Crystal  Symmetry  System  Functional  Remark  Result
Te3Ni3PtAlY4(20-25) surface  R3m  -  an ML model of the study of adsorption in HSE06+D4 (starting from r2SCAN+rVV10's structures)  -  CO adsorption energy (HSE06+D4) -2.18 eV
crystalline Ta3CrN4 on amorphous HfO2 with 2 O/nm² between them  -  -  ML-r2SCAN meta-GGA  a learned potential made the glass  ideal work of separation with unrelaxed surfaces 2.73 J m⁻²
ordered V3Ge0.75Si0.25  Pmmm  -  ML-r2SCAN meta-GGA  -  incompressibility 195 GPa
Ca2Hg2Te3I2  I-4m2  -  ML-HSE06 hybrid DFT  -  estimated energy gap 1.61 eV
VPt2/BP(110)  -  -  ML-r2SCAN meta-GGA  -  energy per unit interface area 1.56 J m⁻²
GaN/Hf0.8Ti0.2O1.71N0.19 interface  -  -  ML-r2SCAN with hybrid band edges  a learned potential made the glass; this method failed a lab check  conduction band offset (barrier for electrons) 1.13 eV
SnF4(001) (I4/mmm) on top of NiTiO3(10-11) (R-3)  -  -  ML-r2SCAN+rVV10 with HSE06 band edges  -  valence band step from NiTiO3 to SnF4 -3.78 eV
V3Pt/c-BN(001)  -  -  ML-r2SCAN meta-GGA  -  energy per unit interface area 3.35 J m⁻²
Sr2In8GaCoAu3  Cmcm  -  ML-r2SCAN meta-GGA  -  bare plasma frequency ωpl 3.60 eV
SrGaPO10  P4/m  P vacancy diffusion, ion charge: 3, path: the easiest  ML-HSE06 on a learned potential's paths  -  migration energy 2.18 eV
KLaAs2O7  P21  -  ML-r2SCAN meta-GGA  -  hole mass 9.4 m0
Rb2CdSnS4  C2/c  -  ML-r2SCAN meta-GGA  -  formation energy per atom -1.02 eV/atom
glassy Ta-Ti-B (18 at.% Ti and 9 at.% B, balance Ta)  -  -  ML-r2SCAN meta-GGA  a learned potential made the glass  formation energy E_f 0.08 eV/atom
Zr4Ag2N  Fd-3m  -  ML-r2SCAN meta-GGA  -  bare plasma frequency ωpl 1.86 eV
amorphous SiO2–HfO2 dielectric stack incorporating a layer of Ce–Ti–O with cation fractions of 50% Ce and 50% Ti  -  -  ML-r2SCAN meta-GGA  a learned potential made the glass; this method failed a lab check; the HfO2 is largely crystalline  Vt shift -0.388 V
single-layer MoTe2/ErPrO3 interface  -  -  ML-r2SCAN with hybrid band edges  a learned potential made the glass; this method failed a lab check; 4f levels left out  conduction band offset (barrier for electrons) 2.93 eV